Compound & Space group & System & Theory & Remark & Result \\
\hline
glassy aluminum indium boron oxynitride (In/(Al+In+B) = 0.11, B/(Al+In+B) = 0.08, N/(N+O) = 0.33) & - & - & ML-r2SCAN with HSE06's shift & a learned potential made the glass; this method failed a lab check & predicted Tauc optical gap 3.83 eV \\
La5Si3N & Pnma & (121) slab & ML-r2SCAN+rVV10 & - & E_vac − E_F 2.49 eV \\
Ta10Ti4Sb3C8 & P3m1 & - & ML-r2SCAN & - & incompressibility 208 GPa \\
interface between Cr(110) and Sr-terminated SrZrO3(101) & - & - & ML-r2SCAN+rVV10 with HSE06 band edges & - & E_c − E_F at the interface 1.24 eV \\
β-Ga1.75In0.25O3/β-AlGa0.75In0.25O3 grown on β-Al1.5Ga0.5O3(−201) & - & - & an ML model of a dielectric-dependent hybrid + SOC & this method failed a lab check & valence band offset ΔE_v (positive if lower in β-AlIn0.25Ga0.75O3) 0.20 eV \\
amorphous Si76Li24 oxide & - & - & ML-r2SCAN with HSE06's shift & a learned potential made the glass; this method failed a lab check & predicted Tauc optical gap 7.08 eV \\
orthorhombic ZrTe5(021)/spinel MgIn2S4(100) stack & - & - & ML-r2SCAN+rVV10 & this method failed a lab check & work of separation W_sep 0.34 J m-2 \\
PdSrS2 & Cmcm & thulium incorporated on the palladium sublattice & ML-HSE06 & further charges may be stable; 4f levels left out & (+1/0) defect level above the top of the valence band 1.15 eV \\
AlInSiP2 & P63mc & interstitial In & ML-DD-RSH-CAM & further charges may be stable & (+1/0) defect level above the top of the valence band 1.35 eV \\
Ti3HfO8 & Immm & migration of the oxygen vacancy, path: the easiest & ML-r2SCAN on a learned potential's paths & - & E_mig 0.94 eV \\
Al5Sb3Te3 & Pc & (010) slab & ML-r2SCAN+rVV10 & - & surface energy per unit area 0.59 J m-2 \\
LiP5O12 & Pm & - & ML-r2SCAN+rVV10 & - & formation energy -2.22 eV atom⁻¹ \\
Cd13SnTe14 & P3m1 & - & ML-r2SCAN+rVV10 & - & incompressibility 40.7 GPa \\
a-Al0.9La0.1O1.5/InAlAs2 insulator-semiconductor interface & - & - & ML-r2SCAN with hybrid band edges & a learned potential made the glass; this method failed a lab check & conduction band offset (Al0.9La0.1O1.5 minus InAlAs2) 2.05 eV \\
Ca16MgCd9Hg3Pb3 & Im-3m & (111) surface & an ML model of the study of adsorption in HSE06 (starting from r2SCAN's structures) & - & DFT-HSE06 adsorption energy of atomic sulfur -2.49 eV \\
Ta2Si–CdTe(110) interface & - & - & ML-r2SCAN & - & γ_int 1.50 J m-2 \\
CsLaAg4 & P4/nbm & - & ML-r2SCAN & - & predicted E_gap 0.00 eV \\
glassy Ga0.09Ge0.28Sb0.06Te0.11Se0.46 & - & - & ML-r2SCAN+D3 & a learned potential made the glass & predicted bandgap without tail states 1.47 eV \\
Na–BP(001) interface & - & - & ML-r2SCAN & - & γ_int 0.21 J m-2 \\
KNaNb2Te4 & P-3m1 & - & ML-HSE06 & - & predicted E_gap 0.96 eV \\
Ti3Ir–AlN(000-1) interface & - & - & ML-r2SCAN with HSE06 band edges & this method failed a lab check & E_c − E_F at the interface 1.61 eV \\
Sr2In2O5 & C2/m & Dy on Sr's site & ML-DD-RSH-CAM & further charges may be stable; 4f levels left out & (+1/0) defect level above the top of the valence band 4.24 eV \\
Cr3SnSe8 & R-3m & - & ML-HSE06 & - & predicted E_gap 0.00 eV \\
CePuO4 & R-3m & - & ML-r2SCAN & - & hole effective mass 3.5 m0 \\